Machine-learning estimates, not calculations

At the surrogate DFT (r2SCAN) level, Coᵢ migration in rhombohedral lanthanum aluminium oxide (q = 0) shows a migration barrier of 1.35 eV. According to ML-hybrid DFT (HSE06), Ba migration by the interstitial mechanism in GaP (F-43m) (zinc-blende, charge +2) has a migration barrier of 1.42 eV. According to surrogate DFT (r2SCAN), Coᵢ migration in monoclinic hafnium(IV) oxide (q = +1) has a migration barrier of 2.95 eV. At the ML-estimated DFT (r2SCAN) level, P migration by the interstitial mechanism in CdTe (F-43m) (zinc-blende, charge +3) shows a migration barrier of 0.96 eV. At the estimated DFT (r2SCAN) level, Arᵢ migration in AlN (aluminium nitride) (q = 0) shows a migration barrier of 0.88 eV. According to ML-estimated hybrid DFT (HSE06), Mnᵢ migration in orthorhombic disilicon dinitride oxide (q = +2) has a migration barrier of 0.42 eV. According to ML-DFT (r2SCAN), diffusion of the Br_O-V_O complex in zircon-type ZrSiO₄ (q = +1) has a migration barrier of 4.03 eV. At the ML-estimated hybrid DFT (HSE06) level, vanadium migration by the interstitial mechanism in WSe2 (P63/mmc) (bulk 2H, charge 0) shows a migration barrier of 1.21 eV.